Rough figures, taken from calculations and perturbed at random

compound, space group, system, theory, remark, result
rhombohedral LaAlO3, -, complex of substitutional Hf on the Al site and a single Hf atom replacing Al at nearest-neighbour separation, approximate HSE06, the host may rearrange around Hf_Al–Hf_Al(0), binding energy (Fermi level at the conduction band's bottom) 0.72 eV
monoclinic ZrO2, -, complex of a C atom occupying an O site and substitutional Ca on the Zr sublattice, approximate HSE06, -, binding energy for E_F pinned at mid-gap 2.77 eV
4H-SiC, P63mc, Si on the C site paired with a C_i interstitial, approximate HSE06, Si_C–C_i(+2) has rearranged away from the named sites, equilibrium binding energy at mid-gap 2.33 eV
wurtzite AlN, P63mc, S_N-Y_Al complex, approximate HSE06, -, binding energy (positive if they attract) (Fermi level at the valence band's top) -0.45 eV